crystal; symmetry; functional; result
orthorhombic IrLaZn3; #63; ML-r²SCAN; bare plasma frequency ωpl 3.68 eV
hexagonal Li2AcPt3; #191; ML-r²SCAN; bare plasma frequency ωpl 4.54 eV
monoclinic OAg3Rh2; #12; ML-r²SCAN; bare plasma frequency ωpl 3.83 eV
triclinic Mg3Al4Au4; #1; ML-r²SCAN; bare plasma frequency ωpl 5.08 eV
rhombohedral Ca3Pd2Pt7; #166; ML-r²SCAN; bare plasma frequency ωpl 3.55 eV
monoclinic ScMn2Rh8; #12; ML-r²SCAN; bare plasma frequency ωpl 2.61 eV
orthorhombic Te28As7P4Ru3Au21; #31; ML-r2SCAN, from the Fermi surface; average Drude plasma frequency 1.10 eV
tetragonal YScMg14; #142; ML-r²SCAN; bare plasma frequency ωpl 3.79 eV
rhombohedral SnTaS2; #166; ML-r2SCAN+rVV10; bare plasma frequency ωpl 5.19 eV
tetragonal Y10Ga3Ni20Sn15Au2; #123; ML-r²SCAN; bare plasma frequency ωpl 3.61 eV
Y6P5Se; C2/m; ML-r²SCAN; bare plasma frequency ωpl 3.41 eV
YMn2Ni3; P6/mmm; ML-r²SCAN; bare plasma frequency ωpl 4.33 eV
monoclinic BaAg2Sn2; #12; ML-r²SCAN; bare plasma frequency ωpl 4.58 eV
hexagonal Ca2ZnGe2; #191; ML-r²SCAN; bare plasma frequency ωpl 2.35 eV
monoclinic Hf3Zr2InAu6; #6; ML-r²SCAN; bare plasma frequency ωpl 2.92 eV
rhombohedral Sr2Ir3Ge; #166; ML-r²SCAN; bare plasma frequency ωpl 3.97 eV
MgAg2Se; P4/mmm; ML-r2SCAN+rVV10; bare plasma frequency ωpl 4.04 eV
cubic CoVTe4; #212; ML-r2SCAN+rVV10; bare plasma frequency ωpl 1.56 eV
orthorhombic Hf4ZnGa3; #25; ML-r²SCAN; bare plasma frequency ωpl 4.11 eV
Sr3HoCu3; Cmmm; ML-r²SCAN; bare plasma frequency ωpl 2.70 eV
orthorhombic Sc4GaGe7; #51; ML-r²SCAN; bare plasma frequency ωpl 3.89 eV
monoclinic Zr4CoCu; #13; ML-r²SCAN; bare plasma frequency ωpl 2.29 eV
trigonal In2C; #164; ML-r²SCAN; bare plasma frequency ωpl 6.67 eV
tetragonal Cu3Au2; #83; ML-r²SCAN; bare plasma frequency ωpl 7.42 eV
tetragonal Sr5Mg4Ag; #123; ML-r²SCAN; bare plasma frequency ωpl 4.28 eV
tetragonal YWSi; #129; ML-r²SCAN; bare plasma frequency ωpl 3.67 eV
orthorhombic Pr3Pd4Sn4; #71; ML-r²SCAN; bare plasma frequency ωpl 3.43 eV
monoclinic Ag5Se3; #12; ML-r²SCAN; bare plasma frequency ωpl 2.11 eV
tetragonal Mg3Ag6Te; #109; ML-r2SCAN, from the Fermi surface; average Drude plasma frequency 4.62 eV
rhombohedral La6Al5Ag; #148; ML-r²SCAN; bare plasma frequency ωpl 2.17 eV
rhombohedral Mg3Zr2ScSiC2; #160; ML-r²SCAN; bare plasma frequency ωpl 3.51 eV
tetragonal Ca2Ge4IrPt2Rh; #107; ML-r²SCAN; bare plasma frequency ωpl 4.15 eV